compound	symmetry	system	functional	remark	result
La$_{2}$InSc	Cmcm, no. 63	-	ML-r2SCAN+rVV10, quasi-harmonic to first order	-	α$_{V}$/3 at room temperature (r2SCAN) 11.5 10⁻⁶/K
Cu$_{2}$Zn$_{17}$	R$\bar{3}$m, no. 166	-	ML-r²SCAN	-	plasma frequency 6.29 eV
MgTiIn$_{2}$N$_{2}$	R$\bar{3}$m, no. 166	-	ML-r²SCAN	-	estimated energy band gap 0.00 eV
TiAl(101)/Sc-terminated ScB$_{2}$(11$\bar{2}$1) (aluminium diboride type)	-	-	ML-r2SCAN+rVV10	this method failed a lab check	work of interfacial separation per unit area 2.44 J m⁻²
GaAs0.9375P0.0625/Al0.8125Ga0.1875As0.625P0.375 on GaAs0.9375P0.0625(001)	-	-	ML-HSE06 with spin–orbit coupling	this method failed a lab check	valence-band offset (first layer minus the second layer) 0.60 eV
Al$_{2}$WSn	P4/nmm, no. 129	-	ML-r²SCAN	-	estimated energy band gap 0.00 eV
Fm-3m Ag(100) on C2221 Y3TaO7(010)	-	-	ML-r2SCAN+rVV10 with HSE06 band edges	this method failed a lab check	electron barrier height 2.00 eV
Ta$_{2}$C deposited on CdZnTe$_{2}$(110)	-	-	ML-r²SCAN	-	interface energy 1.49 J m⁻²
Tl$_{3}$SeF$_{6}$	Cmc2$_{1}$, no. 36	-	ML-HSE06	-	estimated energy band gap 1.36 eV
amorphous Ge69B27Ti4 oxynitride with 17% N	-	-	ML-r2SCAN with HSE06's shift	a learned potential made the glass; this method failed a lab check	estimated Tauc gap 4.20 eV
BeIr	P4/mmm, no. 123	(201) face	ML-r²SCAN	-	surface energy per unit area 2.76 J m⁻²
NiAl(110)/RuO$_{2}$(101) (rutile type)	-	-	ML-r2SCAN+rVV10	this method failed a lab check	work of interfacial separation per unit area 2.74 J m⁻²